amorphous Si37S32Pb31
functional: ML-r2SCAN meta-GGA
remark: a learned potential made the glass
DC dielectric constant: 18.5

Co3Cu7Ru21Pt (Im-3m), (Co_Ru + Ru_Co) defect complex, charge: 0
functional: ML-r2SCAN meta-GGA
antisite pair formation energy (nearby sites): -0.40 eV

Dy(0001)/CuGaSe2(101) stack
functional: ML-r2SCAN+rVV10
remark: this method failed a lab check
interfacial work of separation: 2.49 J/m^2

Ba6ScAg3BMo (P-62c)
functional: ML-r2SCAN meta-GGA
formation energy per atom: 0.00 eV per atom

junction between InAs and Al0.5625Ga0.4375As0.4375P0.5625 on a (001) In0.3125Ga0.6875P substrate
functional: ML-HSE06+SOC
remark: this method failed a lab check
conduction band discontinuity ΔE_c (positive if higher in Al0.5625Ga0.4375As0.4375P0.5625): 0.71 eV

C-doped Al at 700 K
functional: ML-r2SCAN meta-GGA
GB segregation free energy: -0.46 eV

amorphous S59Sc34Y7 oxynitride with 37% N
functional: ML-HSE06 hybrid DFT
remark: a learned potential made the glass
predicted E_gap (incl. tail states): 3.92 eV

CeSe2S (P21/m), temperature: 300 K
functional: ML-r2SCAN+rVV10
κ_lat without phonon-isotope scattering: 1.97 W m⁻¹ K⁻¹

Mg4PtF12 (P21212)
functional: ML-HSE06 hybrid DFT
predicted electronic band gap: 4.68 eV

amorphous Ni62Zr38
functional: ML-r2SCAN meta-GGA
remark: a learned potential made the glass; the modulus is about 15% above a fully relaxed glass's
E-modulus: 100 GPa

MgNbMn4 (F-43m)
functional: ML-r2SCAN meta-GGA
predicted electronic band gap: 0.00 eV

a-SiO2/(Tb,La)O_x/a-HfO2 (Tb:La = 75:25 in the interlayer)
functional: ML-r2SCAN meta-GGA
remark: a learned potential made the glass; this method failed a lab check; the HfO2 is largely crystalline
shift in threshold voltage: -0.477 V